Approximate values from a learned model for real and hypothetical materials (not first-principles results):

| Formula | Symmetry | System | Functional | Remark | Result |
|---|---|---|---|---|---|
| Cs2CuBrCl6 | P2 | - | ML-r2SCAN+rVV10 | - | electron effective mass 1.55 electron masses |
| SiO2/Al2O3/Bi2O3-doped TiO2 glass (16.9 mol% SiO2, 3.2 mol% Al2O3 and 2.6 mol% Bi2O3) | - | - | ML-DFT (r2SCAN) | a learned potential made the glass | static dielectric constant 21.2 |
| tin(IV) selenite | P21/c | O/Se site exchange, charge: 0 | ML-DFT (r2SCAN) | - | energy to exchange two nearby atoms 6.93 eV |
| amorphous Ge12Sb14Te46Se28 | - | - | ML-DFT (r2SCAN) | a learned potential made the glass | static dielectric constant 24.8 |
| Ir (111)/LaPO4 (010) interface | - | - | ML-r2SCAN+rVV10 with HSE06 band edges | - | electron barrier 4.26 eV |
| BeGePdI4Br2 | C2 | - | ML-r2SCANh | without LO-TO splitting | highest zone-center phonon 554 cm⁻¹ |
| PbHgO2 | R-3m | (0001) surface plane | ML-DFT (r2SCAN) | - | ionization energy 4.68 eV |
| amorphous As57Al43 oxide | - | - | ML-DFT (r2SCAN) | a learned potential made the glass | estimated gap with tail states 3.56 eV |
| Hf4CuSi4–InP (100) interface | - | - | ML-r2SCAN with HSE06 band edges | this method failed a lab check | electron barrier 0.36 eV |
| Fd-3m ZnGa2O4(110) on Pbcn Rh2S3(100) | - | - | ML-r2SCAN+rVV10 with HSE06 band edges | - | valence offset (film less substrate) -2.48 eV |
| Ta72H11Ni10N7 glass (2.025 g/cc) | - | - | ML-r2SCAN+rVV10 | a learned potential made the glass | formation energy -0.08 eV/atom |
| amorphous Zr92Ta8 | - | - | ML-DFT (r2SCAN) | a learned potential made the glass | density 7.18 g/cm³ |
| SrRh2Ga2 | P4/mbm | (110) surface plane | ML-DFT (r2SCAN) | - | work function 2.65 eV |
| two-layer ScOBr | - | - | ML-r2SCAN+rVV10 | this method failed a lab check | work of separation 0.213 J/m² |
| GaVF6 | P-31c | - | ML-r2SCAN+U | - | shear modulus 44.8 GPa |
| Se2IrGa | P21/m | - | ML-DFT (r2SCAN) | - | formation energy -0.48 eV per atom |